compound & symmetry & functional & result \\
\hline
SrMgPd2 & R-3m, no. 166 & ML-DFT-r2SCAN & small-sphere absorption in water over the 400–700 nm range 30.3 μm²/μm³ \\
BaSr(TeO3)2 & P2_1, no. 4 & ML-r2SCAN+rVV10 shifted to the HSE06 gap & refractive index at 589 nm 1.91 \\